Machine-learning estimates, not calculations

Formula & Method & Remark & Work of separation [J/m^2] \\
\hline
ZrRu (110)/KMgH$_{3}$ (110) junction & ML-r2SCAN+rVV10 & this method failed a lab check: work of separation & 1.95 \\
I-42m V3S(110) on F-43m GaN(100) & ML-r2SCAN+rVV10 & this method failed a lab check: work of separation & 4.32 \\
ErAs (100)/OsP$_{2}$ (101) junction & ML-r2SCAN+rVV10 & this method failed a lab check: work of separation & 2.03 \\
LiPd (10$\bar{1}$1)/Y$_{2}$C (0001) junction & ML-r2SCAN+rVV10 & - & 2.22 \\
P63/mmc Ti2AlN(0001) on Fd-3m Ge(111) & ML-r2SCAN+rVV10 & this method failed a lab check: work of separation & 3.28 \\
AlB2-type YSi$_{2}$ (10$\bar{1}$0)/AlB$_{2}$ (10$\bar{1}$1) junction & ML-r2SCAN+rVV10 & - & 1.83 \\
LaZn (100)/ZnAl$_{2}$O$_{4}$ (100) junction & ML-r2SCAN+rVV10 & this method failed a lab check: work of separation & 3.2 \\
AgCuS (001)/SrZn$_{2}$P$_{2}$ (0001) junction & ML-r2SCAN+rVV10 & - & 1.21 \\